Machine-learning estimates, not calculations

We ran ML-predicted r2SCAN+rVV10 on hexagonal Ti2GaC(0001) deposited on orthorhombic ScSi(010) and found that its work of separation W_sep is 2.86 J/m^2.
When tetragonal PaAs2(001) deposited on fcc Pt(100) is calculated with ML-predicted r2SCAN+rVV10, the work of separation W_sep is 3.66 J/m^2.
We ran ML-predicted r2SCAN+rVV10 on tetragonal Y2BiO2(101) deposited on L21 Co2FeAl(110) and found that its work of separation W_sep is 1.63 J/m^2.
We ran ML-predicted r2SCAN+rVV10 on rock-salt TbTe(100) deposited on cubic ScAuSn(100) (remark: this method failed a lab check: work of separation) and found that its work of separation W_sep is 1.4 J/m^2.
When Fm-3m Co2FeAl(100) on Pm-3m FeCo(110) is calculated with ML-predicted r2SCAN+rVV10, the work of separation W_sep is 4.4 J/m^2.
When trigonal ZrTe2(0001) deposited on hexagonal SrPd5(10-10) is calculated with ML-predicted r2SCAN+rVV10, the work of separation W_sep is 1.42 J/m^2.
When tetragonal MgSiAs2(001) deposited on SiC(100) [F-43m] is calculated with ML-predicted r2SCAN+rVV10, the work of separation W_sep is 3.43 J/m^2.
When fcc Ag(111) deposited on hexagonal PrBr3(10-10) is calculated with ML-predicted r2SCAN+rVV10 (remark: this method failed a lab check: work of separation), the work of separation W_sep is 0.36 J/m^2.